Machine-learning estimates, not calculations

{"formula": "monoclinic HfO2", "case": "Mg on Hf's site next to interstitial Be", "xc": "surrogate HSE06", "remark": "shallow levels aren't counted", "ε(0/-2) − E_V [eV]": 5.02}